# Neural-network predictions for materials that may not exist (not first-principles results)

GaSb (100)/CoSn<sub>2</sub> interface; ML-r2SCAN with HSE06 band edges (remark: this method failed a lab check); electron Schottky barrier: 0.42 eV